| Compound | Symmetry | Case | Theory | Result |
|---|---|---|---|---|
| BiLaO12S2Sr2 | No. 18 | at 300 K | ML-r2SCAN+U | phonon thermal conductivity of the isotopically pure crystal 0.95 W/(m K) |
| Cd2In2Se5 | No. 164 | at 300 K | ML-r2SCAN+rVV10 | phonon thermal conductivity of the isotopically pure crystal 1.76 W/(m K) |
| K3VO2S2 | P21/c | at 300 K | ML-r2SCAN meta-GGA | phonon thermal conductivity of the isotopically pure crystal 0.69 W/(m K) |
| ClFrO3U | No. 11 | at 300 K | ML-r2SCAN meta-GGA | phonon thermal conductivity of the isotopically pure crystal 0.93 W/(m K) |
| O3PbRu | No. 99 | temperature: 300 | ML-r2SCAN meta-GGA | Tr(κL)/3 of the isotopically pure material at 300 K (BTE, r2SCAN functional) 7.3 W/(m K) |
| ClEu2H3 | No. 164 | at 300 K | ML-r2SCAN meta-GGA | phonon thermal conductivity of the isotopically pure crystal 2.98 W/(m K) |
| H2O (dihydrogen monoxide) | No. 141 | at 300 K | ML-r2SCAN meta-GGA | phonon thermal conductivity of the isotopically pure crystal 10.4 W/(m K) |
| C5H8N2 | No. 14 | at 300 K | ML-r2SCAN meta-GGA | phonon thermal conductivity of the isotopically pure crystal 1.81 W/(m K) |
| Co2O5Si | No. 2 | temperature: 300 | ML-r2SCAN meta-GGA | Tr(κL)/3 of the isotopically pure material at 300 K (BTE, r2SCAN functional) 19.5 W/(m K) |
| Ba3FeO6Y | No. 167 | at 300 K | ML-r2SCAN+U | phonon thermal conductivity of the isotopically pure crystal 4.3 W/(m K) |
| AsCd3InSe3 | No. 25 | temperature: 300 | ML-r2SCAN meta-GGA | Tr(κL)/3 of the isotopically pure material at 300 K (BTE, r2SCAN functional) 4.9 W/(m K) |
| Cs4Zn2PbSn | Amm2 | at 300 K | ML-r2SCAN meta-GGA | phonon thermal conductivity of the isotopically pure crystal 0.38 W/(m K) |
| In2Te6Zn3 | No. 146 | at 300 K | ML-r2SCAN+rVV10 | phonon thermal conductivity of the isotopically pure crystal 3.3 W/(m K) |
| Er2SrTe4 | No. 21 | at 300 K | ML-r2SCAN meta-GGA | phonon thermal conductivity of the isotopically pure crystal 1.49 W/(m K) |
| AsCdGeSb | No. 9 | at 300 K | ML-r2SCAN meta-GGA | phonon thermal conductivity of the isotopically pure crystal 5.0 W/(m K) |
| Ho7ZrTi7Ag7Se3S28 | P-1 | at 300 K | ML-r2SCAN meta-GGA | phonon thermal conductivity of the isotopically pure crystal 0.79 W/(m K) |